Estimates from a network trained on simulations for possibly hypothetical materials.

Y-Mg-Pd compound Y$_{3}$Mg$_{2}$Pd$_{3}$ (P6$_{3}$/mcm), (10$\bar{1}$0) surface by ML-r2SCAN → surface energy 1.12 J/m²
SiO$_{2}$-MgO-TiO$_{2}$ glass (molar ratio 53:41:6) by an ML model of a learned potential → density 2.58 g/cm³